A fitted model's guesses (not simulated directly):

We ran ML-r²SCAN on Hg₂Cd₂ZnSe₅ (I4̄m2) and found that its shear modulus is 16.2 GPa.
When CsRbMoS₄ (Pba2) is calculated with ML-r²SCAN+rVV10, the shear modulus is 8.4 GPa.
When Rb₄Ti₂PH₂OF₁₅ (P1) is calculated with ML-r²SCAN, the shear modulus is 8.1 GPa.
We ran ML-r²SCAN+rVV10 on CaMoO₄ (P2/c) and found that its shear modulus is 38.6 GPa.